Calculated results with some random noise added

{"compound": "zinc-blende ZnTe", "system": "extra, interstitial hydrogen atom", "method": "approximate HSE06", "+1/-1 ionization level above the VBM [eV]": 1.35}
{"compound": "monoclinic HfO2", "system": "complex of the H_i defect and one N atom in an interstitial position at nearest-neighbour separation", "method": "approximate HSE06", "remark": "H_i–N_i can rearrange into a lower defect; N_i can rearrange into a lower defect", "binding energy (positive if they attract) (H_i(+1) + N_i(+2) → H_i–N_i(+3)) [eV]": -0.32}
{"compound": "wurtzite GaN", "system": "interstitial Ti in charge state +2, unpaired electrons: 2", "method": "approximate HSE06", "remark": "If the spin changes on the way, to 0 unpaired electrons, the barrier in r2SCAN could be as low as 1.26 eV; If the spin changes on the way, to 0 unpaired electrons, the barrier in HSE06 could be as low as 1.52 eV", "rate-limiting migration barrier (within the (0 0 1) plane) [eV]": 1.82}
{"compound": "wurtzite AlN", "space_group": "P63mc", "system": "Zn substituting for Al adjacent to the C_N substitutional defect", "method": "approximate HSE06", "binding energy (positive if they attract) (C_N(0) + Zn_Al(-1) → C_N–Zn_Al(-1)) [eV]": 0.73}
{"compound": "InGaAs2", "space_group": "P-4m2", "system": "F interstitial, q = -1, ordered zinc-blende", "method": "approximate r2SCAN", "remark": "The lowest form's or the saddle's largest moves, in the smaller cell and then in HSE06, add up to over 0.8 Å, so HSE06's value is less sure", "migration enthalpy (within the (0 0 1) plane) [eV]": 1.14}
{"compound": "MgO", "space_group": "Fm-3m", "system": "Na on Mg's site next to Na on Mg's site", "method": "approximate HSE06", "binding energy for all-neutral constituents [eV]": 0.8}
{"compound": "HfZrO4", "space_group": "Pc", "system": "complex of La on the Zr site and Sr in place of one Hf atom, an ordered alloy", "method": "approximate HSE06", "binding energy (attraction positive) for La_Zr(-1) + Sr_Hf(-2) → La_Zr–Sr_Hf(-3) [eV]": -0.22}
{"compound": "diamond cubic Si", "system": "nearest-neighbour pair of an extra O atom between lattice sites and a single C atom replacing Si", "method": "approximate HSE06", "binding energy (Fermi level at the valence band's top) [eV]": 0.6}
{"compound": "sphalerite (ZnS)", "system": "Al at a Zn site paired with a H interstitial", "method": "approximate HSE06", "transition level above valence band (+2/0) [eV]": 1.05}
{"compound": "InP", "system": "In-site Ga with an adjacent In vacancy carrying total charge -3, zinc-blende", "method": "approximate HSE06", "energy barrier for diffusion (excluding formation) (in all three dimensions) [eV]": 2.15}
{"compound": "4H-SiC", "system": "complex of an O_C substitution and a carbon vacancy", "method": "approximate HSE06", "binding energy for O_C(+2) + v_C(0) → O_C–v_C(+2) [eV]": 1.39}
{"compound": "rutile TiO2", "system": "O vacancy beside Mg substituting for Ti", "method": "approximate HSE06", "remark": "sensitive to the host's soft mode", "reaction energy gain for Mg_Ti(-2) + v_O(+2) → Mg_Ti–v_O(0) [eV]": 0.04}
{"compound": "monoclinic ZrO2", "space_group": "P21/c", "system": "Cl substituting for O next to the V_O defect", "method": "approximate HSE06", "E(-1/-2) − E_VBM [eV]": 4.52}
{"compound": "zinc-blende ZnSe", "system": "single Se vacancy and a vacancy on the Zn sublattice side by side", "method": "approximate HSE06", "remark": "the host may rearrange around v_Se–v_Zn(+2)", "binding energy of the +2 complex [eV]": 1.64}
{"compound": "SiGe, ordered as zinc blende (the real alloy is random)", "system": "P atom occupying a Si site beside As in place of one Si atom", "method": "approximate HSE06", "remark": "As_Si–P_Si(+1) can rearrange into a lower defect; As_Si–P_Si can rearrange into a lower defect; P_Si(+1) can rearrange into a lower defect", "binding energy with the Fermi level at the conduction band's bottom [eV]": -0.08}
{"compound": "InGaZnO4", "space_group": "P2/m", "system": "nearest-neighbour pair of a single Zn vacancy and Si on the Ga sublattice, an ordered alloy", "method": "approximate HSE06", "remark": "the host may rearrange around Si_Ga–v_Zn(+2); a lower state of Si_Ga–v_Zn(+2) may be missing", "location of ε(+2/-1) above the valence band edge [eV]": 1.72}
{"compound": "alpha-quartz GeO2", "system": "complex of the Si_Ge substitutional defect and Hf substituting for Ge at nearest-neighbour separation", "method": "approximate HSE06", "+1/0 level relative to the VBM [eV]": 0.03}
{"compound": "bixbyite Y2O3", "system": "Ar on interstitial sites [0]", "method": "approximate r2SCAN", "migration barrier (in all three dimensions) [eV]": 1.56}
{"compound": "cubic Sc2O3", "system": "Al on Sc's site next to a vacancy of O", "method": "approximate HSE06", "binding energy, neutral complex from neutral partners [eV]": 0.12}
{"compound": "zircon, ZrSiO4", "system": "H_i-H_i pair", "method": "approximate HSE06", "binding energy (positive if they attract) (Fermi level at the valence band's top) [eV]": -0.23}
{"compound": "α-quartz SiO2", "system": "substitutional hafnium on the silicon sublattice paired with substitutional nitrogen on the oxygen sublattice", "method": "approximate HSE06", "reaction energy gain for Hf_Si(0) + N_O(+1) → Hf_Si–N_O(+1) [eV]": 0.09}
{"compound": "β-Si3N4", "system": "diffusing Zn interstitials in charge state +2", "method": "approximate r2SCAN", "remark": "The lowest form's or the saddle's largest moves, in the smaller cell and then in HSE06, add up to over 0.8 Å, so HSE06's value is less sure", "migration barrier (along [0 0 1]) [eV]": 0.34}
{"compound": "β-Ga2O3", "system": "Hf on Ga's site next to interstitial O", "method": "approximate HSE06", "+1/-1 level, VBM-referenced [eV]": 2.56}
{"compound": "wurtzite ZnO", "system": "Li replacing a Zn atom paired with N substituting for O", "method": "approximate HSE06", "remark": "at or just beyond a band edge in HSE06", "ε(-1/-2) above the valence band maximum [eV]": 2.8}